Output of a DFT surrogate for real and hypothetical materials (not calculations)

AlGaRu4Fe2 in P4/mmm / ML-r²SCAN / real relative permittivity (n² − k²) at 633 nm: 2.1
Sb2Pd9Ga in P4/mnc / ML-r²SCAN / real relative permittivity (n² − k²) at 633 nm: -4.9
Sn7InZr4 in C2 / ML-r²SCAN / real relative permittivity (n² − k²) at 633 nm: 4.9
Mg15Zn2Ga4Sb2Pd in F-43m / ML-r²SCAN / real relative permittivity (n² − k²) at 633 nm: -4.5
ZnCuPtRh in F-43m / ML-r²SCAN / real relative permittivity (n² − k²) at 633 nm: -4.0
Pd5As3 in P4/ncc / ML-r²SCAN / real relative permittivity (n² − k²) at 633 nm: -5.6
Ca4ZnAs4Pt in Pmma / ML-r2SCAN+rVV10 / real relative permittivity (n² − k²) at 633 nm: 9.7
Al5Zn4 in P-1 / ML-r²SCAN / real relative permittivity (n² − k²) at 633 nm: -34.4
Ag4PdBa7 in Cm / ML-r²SCAN / real relative permittivity (n² − k²) at 633 nm: -5.1
SnAuMg2 in P4/mmm / ML-r²SCAN / real relative permittivity (n² − k²) at 633 nm: -23.8
In3Sc4O in Pmm2 / ML-r²SCAN / real relative permittivity (n² − k²) at 633 nm: 0.5
CrW7 in R-3m / ML-r²SCAN / real relative permittivity (n² − k²) at 633 nm: 3.0
Sn2Co6Al3Nb15N4 in Pca21 / ML-r²SCAN / real relative permittivity (n² − k²) at 633 nm: 3.0
Mg8Sc10Ta2ReIr2 in P4/mmm / ML-r²SCAN / real relative permittivity (n² − k²) at 633 nm: -5.9
Ru3GaZn9Sc15 in P-6m2 / ML-r²SCAN / real relative permittivity (n² − k²) at 633 nm: 0.0
MgPt2Bi in Cmcm / ML-r²SCAN / real relative permittivity (n² − k²) at 633 nm: -7.5
Sn2TaHf3S2 in P3m1 / ML-r²SCAN / real relative permittivity (n² − k²) at 633 nm: -1.4
HfCo2C2 in R-3m / ML-r²SCAN / real relative permittivity (n² − k²) at 633 nm: 0.8
Sn2Ir5TiLa2 in P4/mbm / ML-r²SCAN / real relative permittivity (n² − k²) at 633 nm: 4.6
BaPtCd2 in Cmmm / ML-r²SCAN / real relative permittivity (n² − k²) at 633 nm: -4.4
TiVZn2 in P4/mmm / ML-r²SCAN / real relative permittivity (n² − k²) at 633 nm: 2.8
WZr3N in C2/m / ML-r²SCAN / real relative permittivity (n² − k²) at 633 nm: 2.3
In2Au7AgSb2 in C2/m / ML-r²SCAN / real relative permittivity (n² − k²) at 633 nm: -19.9
Sc4SbAs2P in P2/m / ML-r2SCAN+rVV10 / real relative permittivity (n² − k²) at 633 nm: 8.7
Ag2Mg7Y3 in I-4m2 / ML-r²SCAN / real relative permittivity (n² − k²) at 633 nm: -6.7
Pd9Ir2BiAl5TiHf2 in P-1 / ML-r²SCAN / real relative permittivity (n² − k²) at 633 nm: 0.8
AuAgCrPt in F-43m / ML-r²SCAN / real relative permittivity (n² − k²) at 633 nm: -5.4
Mg3ZrIr4 in Im-3m / ML-r²SCAN / real relative permittivity (n² − k²) at 633 nm: 0.9
TaMnTe2 in Cmce / ML-r2SCAN+rVV10 / real relative permittivity (n² − k²) at 633 nm: 10.2
IrBa3Si3 in C2/m / ML-r²SCAN / real relative permittivity (n² − k²) at 633 nm: 4.1
CaEu12Ag14Bi2Sb2 in I4/m / ML-r²SCAN / real relative permittivity (n² − k²) at 633 nm: 2.7
La2AuZn3In4 in P-4m2 / ML-r²SCAN / real relative permittivity (n² − k²) at 633 nm: -3.6